Rough figures, taken from calculations and perturbed at random

approximate HSE06 predicts that a nearest-neighbor pair of the cadmium vacancy and a V_Cd vacancy in zinc-blende CdTe (remark: v_Cd–v_Cd can rearrange into a lower defect) has a (-2/-3) level measured from the valence band maximum of 0.92 eV.
approximate HSE06 gives phosphorus substituting for silicon next to phosphorus replacing a silicon atom in ZrSiO4 in I41/amd (remark: some electrons of P_Si–P_Si(-4) may be the host's own; P_Si–P_Si(-4) may not be converged) an energy of the -2/-4 transition above the valence band top of 5.51 eV.
approximate HSE06 predicts that the F_C-P_Si pair in 4H-SiC in P63mc has a +2/+1 thermodynamic level (from VBM) of 1.54 eV.
approximate HSE06 predicts that the In_Hf-Mg_Hf complex in monoclinic HfO2 (remark: the host may rearrange around In_Hf–Mg_Hf(0)) has a transition level above valence band (0/-1) of 0.71 eV.
approximate HSE06 gives Mg on Al's site next to N on O's site in rhombohedral LaAlO3 a -1/-2 level, VBM-referenced of 2.36 eV.
approximate HSE06 predicts that the C_Si-C_i pair in diamond cubic Si in Fd-3m (remark: at or just beyond a band edge in HSE06) has a thermodynamic +1/0 level above the valence band of 0.05 eV.
approximate HSE06 gives the Sn_In substitutional defect and the In vacancy on neighbouring sites in crystalline InGaZnO4, with Ga and Zn ordered in rows (remark: Sn_In–v_In(+2) can rearrange into a lower defect; the host may rearrange around Sn_In–v_In(+2); a lower state of Sn_In–v_In(+2) may be missing; the host may rearrange around Sn_In–v_In(+1)) a location of ε(+2/+1) above the valence band edge of 0.04 eV.
approximate HSE06 predicts that In on Ge's site next to a vacancy of Ge in germanium has a -2/-3 ionization level above the VBM of 0.81 eV.
approximate HSE06 predicts that substitutional Te on the As site in the first coordination shell of a vacant Al site in zinc-blende AlAs in F-43m has a ε(0/-1) − E_V of 0.74 eV.
approximate HSE06 predicts that the C_O-F_i complex in alpha-quartz SiO2 in P3221 (remark: C_O–F_i can rearrange into a lower defect) has an energy of the 0/-1 transition above the valence band top of 5.85 eV.
approximate HSE06 predicts that the Ca_Y-N_O complex in cubic Y2O3 has a (+1/-1) level measured from the valence band maximum of 1.59 eV.
approximate HSE06 gives the first-neighbour pair formed by a single Fe atom replacing Ga and one O atom in place of a host N atom in hexagonal GaN a ε(+1/0) referenced to the valence band edge of 1.67 eV.
approximate HSE06 predicts that the nearest-neighbour configuration of Zn occupying one Al site and Ti substituting for Al in α-Al2O3 has a 0/-1 ionization level above the VBM of 4.59 eV.
approximate HSE06 predicts that the C-on-O substitution in the first coordination shell of Mo occupying one In site in c-In2O3 (remark: the host may rearrange around C_O–Mo_In(+8); C_O–Mo_In(+8) may not be converged; C_O–Mo_In(+6) has rearranged away from the named sites; C_O–Mo_In(+6) may not be converged; the host may rearrange around C_O–Mo_In(+6); a level of C_O–Mo_In may be missing) has a +8/+6 thermodynamic level (from VBM) of 0.09 eV.
approximate HSE06 predicts that the nearest-neighbour pair of the V_Ga defect and Si on the Ga sublattice in zinc-blende GaP (remark: Si_Ga–v_Ga can rearrange into a lower defect) has a E(+1/0) − E_VBM of 0.29 eV.
approximate HSE06 predicts that Ca at a Ga site in β-Ga2O3 has a +1/0 level relative to the VBM of 0.95 eV.